Estimates for ideal, clean interfaces

Formula	Functional	Remark	Work of separation W_sep [J/m²]
tetragonal Ta4N5(100)/hexagonal PtSb(10-10) interface	estimated r2SCAN+rVV10	-	1.4
tetragonal In(001)/cubic ScN(100) interface	estimated r2SCAN+rVV10	this method failed a lab check: work of separation	0.9
rhombohedral LiPb(10-11)/cubic MgAl2O4(100) interface	estimated r2SCAN+rVV10	this method failed a lab check: work of separation	1.8
cubic Co2MnGa(100)/orthorhombic Sb2S3(100) interface	estimated r2SCAN+rVV10	this method failed a lab check: work of separation	2
orthorhombic CaAg(001)/tetragonal BaHfN2(001) interface	estimated r2SCAN+rVV10	this method failed a lab check: work of separation	0.7
cubic Nb3Sn(100)/monoclinic La2Si2O7(011) interface	estimated r2SCAN+rVV10	this method failed a lab check: work of separation	1.5
cubic HgPo(110)/cubic VTc(111) interface	estimated r2SCAN+rVV10	-	2.8
cubic MgAg(110)/tetragonal Ti5Se4(100) interface	estimated r2SCAN+rVV10	-	0.9
tetragonal FePd(001)/tetragonal AgAlSe2(101) interface	estimated r2SCAN+rVV10	this method failed a lab check: work of separation	1.8
tetragonal RuO2(100)/orthorhombic Ag3PS4(100) interface	estimated r2SCAN+rVV10	this method failed a lab check: work of separation	0.7
hexagonal LaGa2(10-12)/cubic ScAl3(100) interface	estimated r2SCAN+rVV10	-	1.9
Ir(111)–S-terminated Ti2SC(0001) interface	estimated r2SCAN+rVV10	this method has passed no lab check, and failed one on pairs that react	1.9
hexagonal AcCl3(10-10)/rhombohedral YOF(01-12) interface	estimated r2SCAN+rVV10	-	0.4
trigonal MgI2(0001)/rhombohedral LaAlO3(0001) interface	estimated r2SCAN+rVV10	-	0.3
P4/mbm Hf3Ge2(110) on Fm-3m InTe(110)	estimated r2SCAN+rVV10	-	1.9
cubic TiRu(111)/tetragonal ZrSiSe(001) interface	estimated r2SCAN+rVV10	-	2.2